ML estimates for possibly hypothetical materials (not first-principles results).

When hexagonal Cd (0001)/kesterite Cu2ZnSnS4 (100) is calculated with ML-r2SCAN+rVV10 (remark: this method failed a lab check), the work of separation is 0.79 J/m².
We ran ML-r2SCAN+rVV10 on P42/nmc Nb4O5(201) on P6/mmm TaB2(10-12) (remark: this method failed a lab check) and found that its work of separation is 3.23 J/m².
We ran ML-r2SCAN+rVV10 on rutile RuO2 (100)/monoclinic HgCdO2 (100) (remark: this method failed a lab check) and found that its work of separation is 0.93 J/m².
We ran ML-r2SCAN+rVV10 on rhombohedral Ga2O3 (0001)/hexagonal MoTe2 (0001) (remark: this method failed a lab check) and found that its work of separation is 0.47 J/m².
We ran ML-r2SCAN+rVV10 on orthorhombic Ti9Se2 (010)/cubic GaAs (110) (remark: this method failed a lab check) and found that its work of separation is 1.76 J/m².
When tetragonal Ga2AsP (100) [zincblende (110)]/cubic RuSi (110) is calculated with ML-r2SCAN+rVV10 (remark: this method failed a lab check), the work of separation is 1.97 J/m².
We ran ML-r2SCAN+rVV10 on fcc Pd (111)/chalcopyrite AgAlTe2 (101) (remark: this method failed a lab check) and found that its work of separation is 2.06 J/m².
We ran ML-r2SCAN+rVV10 on chalcopyrite MgGeAs2 (100)/rhombohedral RbSmSe2 (0001) (remark: this method failed a lab check) and found that its work of separation is 0.29 J/m².
When tetragonal TiAl (110)/orthorhombic SrCaGe (001) is calculated with ML-r2SCAN+rVV10 (remark: this method failed a lab check), the work of separation is 1.39 J/m².
When cubic HfN (100)/monoclinic Al2O3 (100) is calculated with ML-r2SCAN+rVV10 (remark: this method failed a lab check), the work of separation is 1.07 J/m².
We ran ML-r2SCAN+rVV10 on Fd-3m Co3O4(100) on R-3c Al2O3(11-23), fit 2 (remark: this method failed a lab check) and found that its work of separation is 2.54 J/m².
We ran ML-r2SCAN+rVV10 on cubic RbF (100)/cubic PbS (100) (remark: this method failed a lab check) and found that its work of separation is 0.34 J/m².
When orthorhombic YSi (111)/trigonal Se (10-10) is calculated with ML-r2SCAN+rVV10 (remark: this method failed a lab check), the work of separation is 2.12 J/m².
We ran ML-r2SCAN+rVV10 on cubic KBr (100)/rhombohedral GeSb2Te4 (0001) (remark: this method failed a lab check) and found that its work of separation is 0.20 J/m².
We ran ML-r2SCAN+rVV10 on cubic KMgF3 (110)/cubic ZrO2 (110) (remark: this method failed a lab check) and found that its work of separation is 1.26 J/m².
When tetragonal AlGaAs2 (112) [zincblende (110)]/orthorhombic GeSe (001) is calculated with ML-r2SCAN+rVV10 (remark: this method failed a lab check), the work of separation is 0.55 J/m².